Estimated by a model fitted to DFT

Compound; Symmetry; Case; Theory; Remark; Result
ferroelectric orthorhombic hafnium dioxide; -; zirconium-copper pair (Zr_Hf–Cu_i); ML-predicted HSE06; shallow levels aren't counted; transition level above valence band (-2/-3) 5.91 eV
bixbyite indium sesquioxide; Ia-3, no. 206; tantalum-oxygen pair (Ta_In–O_i); estimated HSE06; shallow levels aren't counted; transition level above valence band (+2/0) 1.64 eV
magnesia (MgO); -; potassium-nitrogen pair (KMg–NO); surrogate HSE06; shallow levels aren't counted; transition level above valence band (-1/-2) 3.61 eV
h-boron nitride; -; antimony-tin pair (SbB–SnB); surrogate HSE06; shallow levels aren't counted; transition level above valence band (0/-1) 3.43 eV